Surrogate-model predictions

ML-r2SCAN+rVV10 gives P6₃/mmc Co(101̄0) on a Fd3̄m SrPd₂(100) substrate a work of separation of 2.5 J m-2.

ML-r2SCAN+rVV10 gives Pb(001) on Al-ended Nb2AlC(0001) (211 MAX structure) (remark: this method has passed no lab check, and failed one on pairs that react) a work of separation of 1.5 J m-2.

ML-r2SCAN+rVV10 gives F4̄3m ZnTe(100) on a F4̄3m TiCoSb(110) substrate a work of separation of 1.1 J m-2.

ML-r2SCAN+rVV10 gives P6₃/mcm Y₅Ge₃(101̄0) on a P6₃/mmc V₂GaC(101̄0) substrate a work of separation of 2.1 J m-2.

ML-r2SCAN+rVV10 predicts that P4/mmm TiAl(001) on P42/nmc HfO2(001) (remark: this method failed a lab check: work of separation) has a work of separation of 2.6 J m-2.

ML-r2SCAN+rVV10 predicts that P3̄m1 ZrTe₂(0001) on a P6₃/mmc Be(0001) substrate has a work of separation of 0.4 J m-2.

ML-r2SCAN+rVV10 predicts that the interface between RuAl(110) and fluorite-type BaF₂(110) (remark: this method failed a lab check: a work of adhesion's change between two substrates) has a work of separation of 0.4 J m-2.

ML-r2SCAN+rVV10 predicts that Fm3̄m Au(100) on a Pnma SrCO₃(001) substrate (remark: this method failed a lab check: work of separation) has a work of separation of 0.5 J m-2.

ML-r2SCAN+rVV10 gives Pm3̄m HfRu(111) on an I4/mmm K₂HgO₂(001) substrate (remark: this method failed a lab check: work of separation) a work of separation of 2.4 J m-2.

ML-r2SCAN+rVV10 predicts that the interface between Li(110) and litharge-type PbO(001) (remark: this method failed a lab check: a work of adhesion's change between two substrates) has a work of separation of 0.5 J m-2.

ML-r2SCAN+rVV10 gives P4/mbm YB₄(001) on a Cmcm Nb₂B₃(010) substrate a work of separation of 4.7 J m-2.

ML-r2SCAN+rVV10 predicts that Immm Rb₂PtS₂(011) on a R3̄m NaLuS₂(101̄4) substrate has a work of separation of 0.4 J m-2.

ML-r2SCAN+rVV10 predicts that the interface between La(111) and molybdite-type MoO₃(100) (remark: this method failed a lab check: a work of adhesion's change between two substrates) has a work of separation of 4.8 J m-2.

ML-r2SCAN+rVV10 predicts that Cc Cu2GeS3(010) on Cc Cu2SnS3(010) has a work of separation of 1.3 J m-2.

ML-r2SCAN+rVV10 gives Pm3̄m ZrRu(100) on a P2₁3 RuSi(100) substrate (remark: this method failed a lab check: work of separation) a work of separation of 4.8 J m-2.

ML-r2SCAN+rVV10 predicts that Pm3̄m HoTl(111) on a Cmcm CaAg(010) substrate has a work of separation of 1.5 J m-2.